Calculated results with some random noise added

monoclinic HfO2 (P21/c), F on O's site next to a vacancy of O / approximate HSE06 / energy gain upon F_O(0) + v_O(-1) → F_O–v_O(-1) 0.85 eV